Surrogate-model predictions for materials that may not exist

| crystal | symmetry | system | method | scalar surface stress ½ Tr f (positive if tensile) [N/m] |
|---|---|---|---|---|
| Mn2Ga4Re | Amm2 | (151) surface | ML-r2SCAN meta-GGA | 1.57 |
| (101) Nb4MoSb4 surface | I4/m | - | ML-r2SCAN meta-GGA | 0.52 |
| CuS2 | C2/m | (001) surface | ML-r2SCAN+rVV10 | 0.53 |
| TbMnB | P4/nmm | (102) surface | ML-r2SCAN meta-GGA | 0.65 |
| (11-20) Y3AgSiS7 surface | P6_3 | - | ML-r2SCAN meta-GGA | 0.57 |
| (001) Ra2P2O7 surface | Pnma | - | ML-r2SCAN meta-GGA | 0.31 |
| BaGeO3 (barium germanate) | P2_12_12_1 | (100) facet | ML-r2SCAN meta-GGA | -0.05 |
| (110) TiIr3 surface | Pm-3m | - | ML-r2SCAN meta-GGA | 1.73 |
| (10-17) LaIn(BO3)2 surface | R-3 | - | ML-r2SCAN meta-GGA | 1.00 |
| Ba6IrAg | P-31c | (0001) surface | ML-r2SCAN meta-GGA | 0.04 |
| (110) Ca2Pd2Al surface | C2/c | - | ML-r2SCAN meta-GGA | 0.92 |
| Ti5C4O | I4/m | (110) surface | ML-r2SCAN meta-GGA | 0.24 |
| (010) Ti3VC2 surface | Imma | - | ML-r2SCAN meta-GGA | 1.09 |
| (110) TbMn4Al8 surface | I4/mmm | - | ML-r2SCAN meta-GGA | 0.74 |
| Al2Se3 (aluminium selenide) | P-31c | (10-10) facet | ML-r2SCAN meta-GGA | 0.12 |
| (103) BiIn3Te2 surface | I4/mmm | - | ML-r2SCAN+rVV10 | 0.71 |
| (100) K2Mo9I11Cl9 surface | P2_1/m | - | ML-r2SCAN meta-GGA | 0.03 |
| WSCl4 | P-1 | (001) surface | ML-r2SCAN+U | -0.01 |
| SrMn2Si2 | I4/mmm | (101) surface | ML-r2SCAN meta-GGA | 0.21 |
| (110) LuNO4 surface | I4_1/amd | - | ML-r2SCAN meta-GGA | 1.73 |
| TbAs3Te6 | P21/m | (201) surface | ML-r2SCAN+rVV10 | 0.24 |
| MnIr | P4/mmm | (001) surface | ML-r2SCAN meta-GGA | 0.90 |
| (101) K2TeF4 surface | Pnma | - | ML-r2SCAN meta-GGA | 0.05 |
| (0001) As3Zr4 surface | R-3m | - | ML-r2SCAN+rVV10 | 1.31 |